Estimated by a model fitted to DFT

| Crystal | Symmetry | System | Functional | Remark | Result |
|---|---|---|---|---|---|
| rutile GeO2 | P42/mnm | La on Ge's site next to a vacancy of Ge | ML-predicted HSE06 | shallow levels aren't counted | transition level above valence band (-2/-3) 2.26 eV |
| beta-Ga2O3 | - | Na on Ga's site next to O on Ga's site | estimated HSE06 | shallow levels aren't counted | ε(0/-1) measured down from the conduction band edge 2.49 eV |
| diamond (C) | - | In on C's site next to N on C's site | surrogate HSE06 | shallow levels aren't counted | thermodynamic charge transition level (0/-1) from the valence band 4.72 eV |
| polar orthorhombic HfO2 | - | Cr interstitial paired with a H_i interstitial | ML-predicted HSE06 | shallow levels aren't counted | ε(+2/+1) referenced to the valence band edge 3.48 eV |
| wurtzite AlN | - | Si on Al's site next to interstitial Cl | surrogate HSE06 | shallow levels aren't counted | ε(0/-2) referenced to the valence band edge 5.53 eV |
| beta-Si3N4 | - | Ti-on-Si substitution immediately neighbouring Li substituting for Si | surrogate HSE06 | - | binding energy of the complex formed via Li_Si(+1) + Ti_Si(0) → Li_Si–Ti_Si(+1) 0.52 eV |
| HfSiO4 | I41/amd | Ti migration by the interstitial mechanism, zircon-type, charge 0 | surrogate r2SCAN | - | kinetic barrier to long-range diffusion 0.74 eV |
| Si | Fd-3m | Se migration by the vacancy mechanism, diamond-cubic, on Si's site, paired with a vacancy of Si, charge -1 | ML-HSE06 | - | migration barrier 1.81 eV |
| zircon, ZrSiO4 | - | H interstitial and a single Na atom replacing Zr side by side | estimated HSE06 | - | binding energy (attraction positive) for Na_Zr(0) + H_i(+1) → Na_Zr–H_i(+1) 0.85 eV |
| α-Al2O3 | - | interstitial Fe with the Y_Al substitutional defect as its nearest neighbour | ML-predicted HSE06 | shallow levels aren't counted | transition level below conduction band (+2/+1) 4.96 eV |
| 4H-SiC | - | nearest-neighbor pair of interstitial carbon and substitutional antimony on the carbon sublattice | ML-HSE06 | shallow levels aren't counted | ε(0/-1) − E_V 2.31 eV |
| molybdenite (MoS2) | P63/mmc | complex of Na replacing a Mo atom and a Sn_Mo substitution | estimated HSE06 | - | energy gain upon Na_Mo(-1) + Sn_Mo(0) + h⁺ → Na_Mo–Sn_Mo(0) 0.84 eV |